Fm-3m Cu(110) deposited on Pm-3m KTaO3(110) / ML-r2SCAN+rVV10 with HSE06 band edges (remark: this method failed a lab check) / Schottky barrier to the conduction band -0.2 eV
Im-3m Ta(110) deposited on Pmn2_1 Cu2MgSiSe4(010) / ML-r2SCAN+rVV10 with HSE06 band edges (remark: this method failed a lab check) / Schottky barrier to the conduction band 1.1 eV
R-3m PtCoO2(01-12) deposited on P6_3/mmc BaAgSb(0001), coincidence cell 2 / ML-r2SCAN+rVV10 with HSE06 band edges (remark: this method failed a lab check) / Schottky barrier to the conduction band 0.9 eV
Cmcm ZrSi2(010) on Fm-3m ZrO2(111) / ML-r2SCAN+rVV10 with HSE06 band edges (remark: this method failed a lab check) / Schottky barrier to the conduction band 0.9 eV
Pm-3m PrHg(110) deposited on P-3m1 BaMg2P2(0001) / ML-r2SCAN+rVV10 with HSE06 band edges (remark: this method failed a lab check; 4f levels left out) / Schottky barrier to the conduction band 0.2 eV
Im-3m Fe(110) deposited on P6_3/mmc Zr2N2S(0001) / ML-r2SCAN+rVV10 with HSE06 band edges (remark: this method failed a lab check) / Schottky barrier to the conduction band -0.1 eV
C2/m TaAs2(100) deposited on I-42d CuGaSe2(110) / ML-r2SCAN+rVV10 with HSE06 band edges (remark: this method failed a lab check) / Schottky barrier to the conduction band 0.5 eV
P63/mmc Ti2InN(0001) on I-42d AgInSe2(101) / ML-r2SCAN+rVV10 with HSE06 band edges (remark: this method failed a lab check) / Schottky barrier to the conduction band -0.1 eV